# Approximate values from a learned model for known or invented materials

ThMo$_{2}$O$_{8}$ (C2/c) (T/K = 300) was studied in ML-r2SCAN meta-GGA, where its median free path (heat carriers) equals 10 nm.
Within ML-r2SCAN meta-GGA, RbAcO$_{2}$ (R-3m) (T/K = 300) is found to have a median free path (heat carriers) of 13 nm.
NaCuPSe$_{4}$ (I-4) (T/K = 300) was studied in ML-r2SCAN+rVV10, where its median free path (heat carriers) equals 5 nm.
Within ML-r2SCAN meta-GGA, ZnRhCrS$_{4}$ (Imma) (T/K = 300) is found to have a median free path (heat carriers) of 212 nm.
Within ML-r2SCAN+rVV10, Sr$_{2}$Mg$_{2}$Sb$_{2}$O (P6$_{3}$/mmc) (T/K = 300) is found to have a median free path (heat carriers) of 23 nm.
LiSmS$_{2}$ (R-3m) (T/K = 300) was studied in ML-r2SCAN meta-GGA, where its median free path (heat carriers) equals 12 nm.
Within ML-r2SCAN+U, NaAlVF6 (P-31c) (at 300 K) is found to have a median free path (heat carriers) of 18 nm.
CdS$_{2}$ (P2$_{1}$/c) (T/K = 300) was studied in ML-r2SCAN meta-GGA, where its median free path (heat carriers) equals 32 nm.
LaCo$_{2}$AlO$_{5}$ (P2$_{1}$/c) (T/K = 300) was studied in ML-r2SCAN+U, where its median free path (heat carriers) equals 26 nm.
RhSe$_{3}$ (P1) (T/K = 300) was studied in ML-r2SCAN+rVV10, where its median free path (heat carriers) equals 37 nm.
Within ML-r2SCAN meta-GGA, IrAsS (P2$_{1}$3) (T/K = 300) is found to have a median free path (heat carriers) of 182 nm.
Within ML-r2SCAN+rVV10, Sr$_{3}$LaInS$_{6}$ (R-3c) (T/K = 300) is found to have a median free path (heat carriers) of 21 nm.
Within ML-r2SCAN+rVV10, NiPS$_{3}$ (C2/m) (T/K = 300) is found to have a median free path (heat carriers) of 74 nm.
PrAcAl2O6 (R32) (at 300 K) was studied in ML-r2SCAN+U, where its median free path (heat carriers) equals 11 nm.
Be$_{3}$CdHg$_{4}$Ge$_{3}$Se$_{14}$ (Cm) (T/K = 300) was studied in ML-r2SCAN+rVV10, where its median free path (heat carriers) equals 44 nm.
Within ML-r2SCAN+rVV10, Ba4SbAsO (P-3m1) (at 300 K) is found to have a median free path (heat carriers) of 9 nm.